Machine-learning estimates for possibly hypothetical materials (not simulated directly)

With ML-r2SCAN+rVV10, we obtain for the Ca-Hf-Sn compound CaHfSn₂ (space group #166) a highest plasma frequency of 4.51 eV.
Calculations on Sr12MgIn5 (space group Immm) with ML-DFT (r2SCAN) yield a highest plasma frequency of 1.46 eV.
With ML-DFT (r2SCAN), we obtain for the Zn-In-Ni-Pd compound Zn₂In₇Ni₂Pd (space group #47) a highest plasma frequency of 6.50 eV.
With ML-DFT (r2SCAN), we obtain for the Co-Fe compound Co₅Fe₃ (space group #123) a highest plasma frequency of 7.08 eV.
With ML-DFT (r2SCAN), we obtain for the Ni-Cu-Pt compound Ni₂Cu₆Pt (space group #12) a highest plasma frequency of 5.29 eV.
Calculations on the Y-Au-Al compound YAuAl (space group #62) with ML-DFT (r2SCAN) yield a highest plasma frequency of 4.44 eV.
With ML-DFT (r2SCAN), we obtain for Th₃GeN (space group #63) a highest plasma frequency of 3.77 eV.
With ML-DFT (r2SCAN), we obtain for SrNi2GeSe (space group I4mm) a highest plasma frequency of 4.43 eV.
With ML-DFT (r2SCAN), we obtain for europium zinc arsenide (EuZn₂As₂) (space group #139) a highest plasma frequency of 1.96 eV.
With ML-r2SCAN+rVV10, we obtain for calcium lanthanum yttrium telluride (Ca₄LaY₃Te₈) (space group #166) a highest plasma frequency of 3.84 eV.
Calculations on Ac15Cr4Ni6B10C15 (space group P4/mmm) with ML-DFT (r2SCAN) yield a highest plasma frequency of 1.89 eV.
With ML-DFT (r2SCAN), we obtain for the La-Fe-Pd compound LaFe₂Pd₆ (space group #12) a highest plasma frequency of 3.81 eV.
Calculations on hafnium osmium arsenide (HfOsAs) (space group #189) with ML-DFT (r2SCAN) yield a highest plasma frequency of 4.48 eV.
Calculations on Ge3SnTe4 (space group Cmmm) with ML-r2SCAN+rVV10 yield a highest plasma frequency of 1.12 eV.
Calculations on the Fe-Nb-Rh compound Fe₄NbRh₅ (space group #123) with ML-DFT (r2SCAN) yield a highest plasma frequency of 4.84 eV.
With ML-r2SCAN+rVV10, we obtain for LaSiBi (space group Cmcm) a highest plasma frequency of 5.50 eV.
With ML-DFT (r2SCAN), we obtain for Ra2Ni3CuAs4 (space group P-4m2) a highest plasma frequency of 4.32 eV.
With ML-DFT (r2SCAN), we obtain for barium copper americium phosphide (BaCuAmP₃) (space group #44) a highest plasma frequency of 2.38 eV.
With ML-r2SCAN+rVV10, we obtain for Bi5YTe6 (space group Amm2) a highest plasma frequency of 1.62 eV.
Calculations on strontium manganese germanide (SrMnGe₃) (space group #194) with ML-DFT (r2SCAN) yield a highest plasma frequency of 3.27 eV.
With ML-r2SCAN+U, we obtain for Ba₂Co₄O₇Cl (space group #8) a highest plasma frequency of 1.18 eV.
Calculations on the In-Pd-Sn compound InPd₆Sn (space group #123) with ML-DFT (r2SCAN) yield a highest plasma frequency of 4.27 eV.
Calculations on chromium palladium boride (Cr₃PdB₃) (space group #63) with ML-DFT (r2SCAN) yield a highest plasma frequency of 2.76 eV.
Calculations on the Nb-V-Fe-Pd compound Nb₆V₃FePd₆ (space group #123) with ML-DFT (r2SCAN) yield a highest plasma frequency of 4.29 eV.